Estimated by a model fitted to DFT

Formula  Functional  Work of separation [J m⁻²]
CuAl₂(101) [I4/mcm]/Cu(111) [Fm3̄m]  estimated r²SCAN+rVV10  2.91